Estimated by a model fitted to DFT

1. ScNi₂(111) (Fd-3m) covered by Tl(0001) (P6₃/mmc): ML-predicted r2SCAN+rVV10 work of separation 2.18 J/m²
2. ZrRu(110) (Pm-3m) covered by TbMg(111) (Pm-3m): ML-predicted r2SCAN+rVV10 work of separation 2.76 J/m²
3. Co₂AlSi₂(0001) (P-3m1) covered by Pd₂Si(0001) (P-62m): ML-predicted r2SCAN+rVV10 work of separation 3.18 J/m²
4. Ti₂Se(110) (Pnnm) covered by V₃Ge(110) (Pm-3n): ML-predicted r2SCAN+rVV10 work of separation 3.98 J/m²
5. PtS₂(0001) (P-3m1) covered by YZn(100) (Pm-3m): ML-predicted r2SCAN+rVV10 (remark: this method failed a lab check: work of separation) work of separation 2.99 J/m²
6. BiGaO₃(010) (Pcca) covered by ThN(110) (Fm-3m): ML-predicted r2SCAN+rVV10 (remark: this method failed a lab check: work of separation) work of separation 2.55 J/m²
7. P42/mnm GeO2(100) on Pn-3m Cu2O(110): ML-predicted r2SCAN+rVV10 work of separation 1.05 J/m²
8. PaIr₃(100) (Pm-3m) covered by Hf₃Si₂(100) (P4/mbm): ML-predicted r2SCAN+rVV10 work of separation 5.62 J/m²